Neural-network predictions.

Task: estimate the ML-HSE result for BeCrSnF₆ (space group P1, no. 1).
Answer: predicted band gap 4.1 eV

Task: estimate the ML-DD-RSH-CAM with spin-orbit coupling result for CuMgCrTe₃ (space group P6̄c2, no. 188).
Answer: predicted band gap 0.4 eV

Q: What does ML-HSE give for KRb₂PdF₅ (space group P4/mbm, no. 127)?
A: The predicted band gap is 4.7 eV.

Task: estimate the ML-HSE result for Na₃AlAs₂ (space group Ibam, no. 72).
Answer: predicted band gap 1.6 eV

Q: What does ML-HSE give for LaScTa₂(PO₄)₄(SO₄)₂ (space group P1, no. 1)?
A: The predicted band gap is 4.8 eV.

Q: What does ML-HSE give for CoPO4·H2O (space group C2/c)?
A: The predicted band gap is 2.9 eV.

Q: What does ML-HSE06+D3 give for AgGd₃Mg₂Te₂ (space group Fmm2, no. 42)?
A: The predicted band gap is 0.0 eV.

Q: What does ML-PBE0 give for Ba₄CaCrTi₈B₄O₂₈ (space group Fmm2, no. 42)?
A: The predicted band gap is 2.8 eV.

Task: estimate the ML-HSE result for SrCaMg2Al4W2O16 (space group Imm2).
Answer: predicted band gap 4.4 eV

Task: estimate the ML-HSE result for BaBiMn₃AlO₇ (space group P2₁, no. 4).
Answer: predicted band gap 2.9 eV

Q: What does ML-HSE give for Cs₃GdSb₂O₆ (space group P3̄m1, no. 164)?
A: The predicted band gap is 3.8 eV.

Q: What does ML-HSE give for Ba8Ru3N8 (space group C2/m)?
A: The predicted band gap is 0.0 eV.

Q: What does ML-HSE give for Ba₆PdPt₂ (space group P3̄1m, no. 162)?
A: The predicted band gap is 0.0 eV.

Task: estimate the ML-DD-r²SCANH with spin-orbit coupling result for Y₄Cu₆MnS₁₀ (space group P1̄, no. 2).
Answer: predicted band gap 2.6 eV

Task: estimate the ML-HSE result for Zr₇Ti₂O₉ (space group P6̄2m, no. 189).
Answer: predicted band gap 0.0 eV

Task: estimate the ML-HSE result for IrTa₄S₄ (space group Pbam, no. 55).
Answer: predicted band gap 0.0 eV

Q: What does ML-DD-r²SCANH with spin-orbit coupling give for cadmium aluminate (space group Cmcm, no. 63)?
A: The predicted band gap is 5.6 eV.

Q: What does ML-HSE give for Rb₂Zr₃Ag₈S₃Br₁₇ (space group P3̄m1, no. 164)?
A: The predicted band gap is 0.0 eV.

Q: What does ML-HSE give for Ca2SnTe3 (space group P-3m1)?
A: The predicted band gap is 1.7 eV.

Task: estimate the ML-HSE result for C10H14BrIO3 (space group C2/c).
Answer: predicted band gap 4.7 eV

Q: What does ML-HSE give for BaLaZr2SbO5 (space group P4/nmm)?
A: The predicted band gap is 0.7 eV.

Task: estimate the ML-HSE06+D3 result for Li₂CdSiSe₄ (space group C2, no. 5).
Answer: predicted band gap 3.2 eV

Q: What does ML-HSE give for Ag₃InF₆ (space group P2₁/c, no. 14)?
A: The predicted band gap is 2.7 eV.

Q: What does ML-HSE give for SiSn4SbAsRu (space group P-1)?
A: The predicted band gap is 0.0 eV.

Task: estimate the ML-HSE result for Cs₃MgMnGa₃ (space group P2₁2₁2₁, no. 19).
Answer: predicted band gap 0.4 eV

Task: estimate the ML-HSE result for RbSn₃Sb₃ (space group P2/c, no. 13).
Answer: predicted band gap 0.7 eV

Q: What does ML-HSE give for GdP₄CrGe₆Se₁₅ (space group P3, no. 143)?
A: The predicted band gap is 1.6 eV.

Task: estimate the ML-HSE result for LiAlBPN₄ (space group I4̄, no. 82).
Answer: predicted band gap 4.8 eV

Q: What does ML-HSE give for Rb₂BeSnTe₄ (space group I4̄, no. 82)?
A: The predicted band gap is 1.6 eV.

Task: estimate the ML-HSE result for MgAu2(SO4)4 (space group C2/m).
Answer: predicted band gap 3.5 eV

Q: What does ML-HSE give for Sc₃GaO₆ (space group Cmc2₁, no. 36)?
A: The predicted band gap is 5.6 eV.

Q: What does ML-GW (G0W0@r²SCAN) give for Ba₂Ta₂O₇ (space group Imma, no. 74)?
A: The predicted band gap is 4.8 eV.